Predictions of a model fitted to DFT for materials that may not exist (not calculations)

| Compound | Symmetry | Case | Functional | Remark | IP [eV] |
|---|---|---|---|---|---|
| Li3Sm6TcMo2O18 | P21/c, #14 | (011) face, from the bulk band edges | ML-r²SCAN | 4f levels left out | 3.9 |
| MgBe2Tl4SiSe7 | P-42m | (001) surface, from the bulk band edges | ML-HSE | - | 4.3 |
| YSbO4 | P2/c, #13 | (001) face, from the bulk band edges | ML-r²SCAN | - | 7.7 |
| RbPO3NH3 | P21/c, #14 | (001) face, from the bulk band edges | ML-r²SCAN | - | 5.9 |
| Mg2V3O8 | C2/m | (100) surface, from the bulk band edges | ML-HSE | - | 5.4 |
| P2F7 | P21/m, #11 | (011) face, from the bulk band edges | ML-r2SCAN+rVV10 | - | 8.2 |
| CsGeNbS5 | R-3m, #166 | (0001) face, from the bulk band edges | ML-r²SCAN | - | 4.3 |
| ordered ZnTe0.8S0.2 | P3m1, #156 | (10-10) face, from the bulk band edges | ML-r2SCAN+rVV10 | - | 5.1 |
| strontium zinc palladium oxide Sr2ZnPdO5 | Cmc21, #36 | (100) face, from the bulk band edges | ML-HSE | - | 5.4 |
| Ca5V4O15 | P-3c1 | (0001) surface, from the bulk band edges | ML-HSE | - | 6.7 |
| Ba2SmMgN3 | Pnma | (010) surface, from the bulk band edges | ML-HSE | 4f levels left out | 2.4 |
| Cs4TaNF8 | Fd-3m | (100) surface, from the bulk band edges | ML-r²SCAN | - | 4.6 |
| lanthanum carbide La4C3 | I-43d, #220 | (100) face, from the bulk band edges | ML-r²SCAN | - | 2.5 |
| tetragonal strontium magnesium tungstate | - | (101) face, from the bulk band edges | ML-HSE | - | 5.1 |
| SbB2O4F | P32, #145 | (10-10) face, from the bulk band edges | ML-HSE | - | 7.9 |
| Cu2SiO4 | P42/mcm, #132 | (001) face, from the bulk band edges | ML-HSE | - | 7.9 |
| strontium beryllium oxide Sr12Be17O29 | F-43m, #216 | (331) face, from the bulk band edges | ML-r²SCAN | - | 4.4 |
| Sr2B6O11 | P2/c, #13 | (100) face, from the bulk band edges | ML-HSE | - | 7.4 |
| nickel niobium oxide Ni2NbO5 | P-1, #2 | (10-1) face, from the bulk band edges | ML-r²SCAN | - | 6.1 |
| Na2Sr3Cl8 | R-3m | (0001) surface, from the bulk band edges | ML-r2SCAN+U | - | 7.0 |
| gadolinium iridium oxide Gd2IrO5 | Pnma, #62 | (210) face, from the bulk band edges | ML-r²SCAN | - | 4.8 |
| Ti7Ge24PtO40 | C2/m, #12 | (100) face, from the bulk band edges | ML-HSE | - | 5.4 |
| calcium magnesium phosphide CaMg5P4 | P-3m1, #164 | (10-12) face, from the bulk band edges | ML-HSE | - | 4.3 |
| Li4FeO4 | P4/mmm | (110) surface, from the bulk band edges | ML-r2SCAN+U | - | 4.7 |
| cesium potassium magnesium hydride CsKMgH4 | Cmcm, #63 | (100) face, from the bulk band edges | ML-HSE | - | 4.3 |
| barium oxide Ba3O4 | P21/c, #14 | (100) face, from the bulk band edges | ML-HSE | - | 3.8 |
| Ca2Nb2O7 | Cmc21 | (100) surface, from the bulk band edges | ML-r²SCAN | - | 6.2 |
| strontium bismuth oxide SrBiO3 | C2/m, #12 | (20-1) face, from the bulk band edges | ML-r²SCAN | - | 3.6 |
| Ta2Ru2SbAs | Pm, #6 | (111) face, from the bulk band edges | ML-HSE | - | 4.6 |
| Cs2GeS8O26 | P-1, #2 | (010) face, from the bulk band edges | ML-r²SCAN | - | 8.6 |
| LaSi3N5 | P42/mnm, #136 | (100) face, from the bulk band edges | ML-r²SCAN | - | 5.2 |
| barium ditelluride | I4/mcm, #140 | (110) face, from the bulk band edges | ML-HSE | - | 4.5 |